Machine-learning estimates (not calculations).

We ran ML-r2SCAN+U on CuInO (C2/m) and found that its bulk modulus is 57 GPa. We ran ML-r²SCAN on C3H6ClN3O4 (Cmc21) (temperature: 300) and found that its mean lattice thermal conductivity with one isotope of each element at 300 K by the Boltzmann equation in r2SCAN is 1.73 W/(m K). When Nb2O2V3 (C2/m) is calculated with ML-r²SCAN, the plasma frequency is 3.46 eV. When the (001) DyHO2 surface (P21/m) is calculated with ML-r2SCAN+rVV10 (remark: 4f levels left out), the ionization potential is 4.80 eV. When the (110) O5TiY2 surface (Cmc21) is calculated with ML-r²SCAN, the surface energy is 0.90 J/m². We ran ML-r2SCAN with HSE06's shift on a-Si26.4Hf5.9Mg2.9Al1.5O50.7N12.7 (remark: a learned potential made the glass; this method failed a lab check) and found that its predicted Tauc gap is 4.99 eV. When HgNi2Se3 (P-3m1) is calculated with ML-r2SCAN+rVV10, the energy of formation is -0.28 eV per atom. When Cr3Cs2Te6 (C2/m) is calculated with ML-r²SCAN, the plasma frequency is 1.65 eV. When 1L-TiS3/NiSi2(110) is calculated with ML-r2SCAN+rVV10, the unrelaxed work of separation is 0.56 J/m². When gadolinium(III) arsenate (P2/c) (absolute temperature 300 K) is calculated with ML-r²SCAN, the isotopically pure lattice thermal conductivity is 7.8 W/(m K). We ran ML-r²SCAN on amorphous cobalt-phosphorus-nitrogen (4 at.% Co, 39 at.% P and 57 at.% N) (remark: a learned potential made the glass; the modulus is about 15% above a fully relaxed glass's) and found that its Young's modulus is 149 GPa. We ran ML-r2SCAN+rVV10 with HSE06 band edges on orthorhombic PrScO3(001) on top of orthorhombic Zn2PN3(100) (remark: 4f levels left out) and found that its valence offset (film less substrate) is -1.24 eV. We ran ML-r2SCAN, quasi-harmonic to first order on FeGa2Ge (P42/mnm) and found that its mean linear thermal expansion at 300 K by r2SCAN is 12.8 10⁻⁶/K. When amorphous Ba61Hf33Te6 oxide is calculated with ML-r2SCAN+rVV10 (remark: a learned potential made the glass), the formation energy is -3.27 eV/atom. When NaCa2Ta4Ni2N8 (P-1) is calculated with ML-r²SCAN, the predicted band gap is 0.00 eV. When Be3CoTe4 (P-4m2) (temperature: 300) is calculated with ML-r2SCAN+rVV10, the mean lattice thermal conductivity with one isotope of each element at 300 K by the Boltzmann equation in r2SCAN is 40 W/(m K). When CsRbHfH16C10O4 (P-1) is calculated with ML-r2SCAN+rVV10, the energy of formation is -0.58 eV per atom. When ZrC on ZnTe(001) is calculated with ML-r²SCAN, the interface energy is 0.48 J/m². When the AlP0.5Sb0.5/In0.0625Al0.1875Ga0.75As0.375P0.0625Sb0.5625 interface, coherently strained to (110)-oriented InP is calculated with ML-HSE06+SOC (remark: this method failed a lab check), the hole barrier from the first layer into the second is -0.53 eV. We ran ML-r²SCAN on the (100) Ga6IrSi surface (P4/mmm) and found that its surface energy is 0.74 J/m². When the GaAs/GaAs0.375P0.625 interface, coherently strained to (001)-oriented GaP is calculated with ML-HSE06+SOC (remark: this method failed a lab check), the electron barrier from the first layer into the second is 0.08 eV. When Pb(001) on top of bismite-type Bi2O3(010) is calculated with ML-r2SCAN+rVV10 (remark: this method failed a lab check), the work of separation is 0.34 J/m². We ran ML-r2SCAN on a learned potential's paths on Br_i diffusion in Br5C2LaN4Sr3 (Cm) (ion charge: -1, path: the easiest) and found that its migration barrier is 0.24 eV. When amorphous nickel-boron-nitrogen-hydrogen (22 at.% Ni, 29 at.% B, 22 at.% N and 27 at.% H, 1.978 g/cc) is calculated with ML-r2SCAN+rVV10 (remark: a learned potential made the glass), the formation energy is -0.31 eV/atom.